Estimated by a model fitted to DFT

* cubic carborundum in F4̄3m, #216, diffusion of carbon-site chlorine via carbon vacancies, 3C, neutral: estimated DFT-r2SCAN migration barrier 3.86 eV